Output of a DFT surrogate for materials that may not exist (not calculations).

- C22H32MgN12O10 in C2/c: ML-r2SCAN with spin–orbit coupling r2SCAN gap with the coupling 3.36 eV
- B7H8O3 in P-1: ML-r2SCAN with spin–orbit coupling r2SCAN gap with the coupling 4.29 eV
- K2EuCl4 in Pbam: ML-r2SCAN with spin–orbit coupling r2SCAN gap with the coupling 1.07 eV
- PaAuO4 in I4/mcm: ML-r2SCAN with spin–orbit coupling r2SCAN gap with the coupling 1.52 eV
- Ho2Si4CN6 in P-4m2: ML-r2SCAN with spin–orbit coupling (remark: 4f levels left out) r2SCAN gap with the coupling 2.90 eV
- H36C25N7Cl in Cmm2: ML-r2SCAN with spin–orbit coupling r2SCAN gap with the coupling 3.52 eV
- Ba2Nb2O7 in Cmc21: ML-r2SCAN with spin–orbit coupling r2SCAN gap with the coupling 3.14 eV
- NpTi2K3N6 in C2/m: ML-r2SCAN with spin–orbit coupling r2SCAN gap with the coupling 0.54 eV
- TiBiLiO4 in Imma: ML-r2SCAN with spin–orbit coupling r2SCAN gap with the coupling 2.00 eV
- orthorhombic Cs2SO4: ML-r2SCAN with spin–orbit coupling r2SCAN gap with the coupling 6.16 eV
- TaLu3O7 in Cmmm: ML-r2SCAN with spin–orbit coupling r2SCAN gap with the coupling 3.59 eV
- Ti2Hf3Sr5Cs10H40 in I-4: ML-r2SCAN with spin–orbit coupling r2SCAN gap with the coupling 2.33 eV